# Values estimated by a neural network for materials that may not exist (not calculations)

Q: What does ML-r2SCAN with HSE06 band edges give for a vacant beryllium site in CdBeS$_2$ [No. 33] (in the growth that favours it most) (remark: further charges may be stable)?
A: The formation energy with Fermi level at valence band top (charge +2) is 0.76 eV.

Task: estimate the ML-r2SCAN+rVV10 with HSE06 band edges result for interstitial tellurium in Mg$_3$Cd$_{12}$In$_2$Te$_9$Se$_9$ [No. 15] (in the growth that favours it most) (remark: further charges may be stable).
Answer: formation energy with Fermi level at valence band top (charge +2) 0.91 eV